Machine-learning estimates, not calculations

formula; symmetry; system; theory; remark; result
4H-SiC; P63mc; Zr on Si's site next to interstitial Ni; ML-estimated HSE06; shallow levels aren't counted; (-/0) thermodynamic transition level below the conduction band edge 0.38 eV
diamond cubic Si; Fd-3m; In on Si's site next to interstitial vanadium (V, which isn't a vacancy); estimated HSE06; shallow levels aren't counted; (0/+) thermodynamic transition level below the conduction band edge 0.29 eV
hafnium(IV) oxide; Pca21; complex of Sr substituting for Hf and a Li interstitial; surrogate HSE06; shallow levels aren't counted; (+/2+) thermodynamic transition level below the conduction band edge 5.52 eV